Au<sub>2</sub>SnBi [R-3m] by ML-DFT-r2SCAN → optical absorption per unit volume of a small spherical particle in water between 700 and 1350 nm 1.77 μm²/μm³